According to ML-r²SCAN, lutetium palladium germanide (LuPd4Ge) in No. 65 has an elastic constant (C66) of 43.4 GPa.